Surrogate-model predictions.

When O64SbSr24V15 (R3m, No. 160) is calculated with ML-HSE06, the predicted band gap is 5.3 eV.
When Zn4Cu2H4C4IN5 (C2/c, No. 15) is calculated with ML-HSE06, the predicted band gap is 3.5 eV.
When I5Ni10S12Se8 (C2, No. 5) is calculated with ML-HSE06, the predicted band gap is 0.1 eV.
When scandium sesquitelluride (Sc2Te3) (P-1, No. 2) is calculated with ML-HSE06, the predicted band gap is 0.8 eV.
We ran ML-HSE06 on SnSi4Te4Se (R3m) and found that its predicted band gap is 0.4 eV.
We ran ML-HSE06 on BaCr2O10Sr3 (C2, No. 5) and found that its predicted band gap is 2.6 eV.
When AgKNO4Rb (P-1, No. 2) is calculated with ML-HSE06, the predicted band gap is 2.3 eV.
We ran ML-HSE06 on ScGaTe3 (Pnma) and found that its predicted band gap is 1.3 eV.
When La2O9Sn2SrZn (P21/c, No. 14) is calculated with ML-HSE06, the predicted band gap is 4.3 eV.
We ran ML-HSE06 on Ca2ClF4H4P (Pnma, No. 62) and found that its predicted band gap is 7.2 eV.
We ran ML-HSE06 on Cs2CdU3S8 (R3m) and found that its predicted band gap is 2.1 eV.
We ran ML-HSE06 on GaPt (Cmm2, No. 35) and found that its predicted band gap is 0.0 eV.
When Ge3MnSnTe5 (Cc, No. 9) is calculated with ML-HSE06, the predicted band gap is 0.8 eV.
We ran ML-HSE06 on Cu5Ni2Sb3Sn5 (Pmn21, No. 31) and found that its predicted band gap is 0.0 eV.
When Bi2K3O6Sc (P21, No. 4) is calculated with ML-HSE06, the predicted band gap is 3.7 eV.
We ran ML-HSE06 on BaHSbZn (P4/nmm, No. 129) and found that its predicted band gap is 0.3 eV.